At the ML-r²SCAN+rVV10 level, CeCr4P2H11C4O7 (P21/c) shows a separation of the two highest valence bands in the VBM spin channel of 0.00 eV. At the ML-r²SCAN+U level, Ca5CoRe3O16 (P-1) shows a separation of the two highest valence bands in the VBM spin channel of 0.58 eV. At the ML-r²SCAN+U level, Mg2GaV3O11 (P-1) shows a separation of the two highest valence bands in the VBM spin channel of 0.02 eV. According to ML-r²SCAN+rVV10, CeCr6Te6Br7Cl3 (P1) has a separation of the two highest valence bands in the VBM spin channel of 0.13 eV.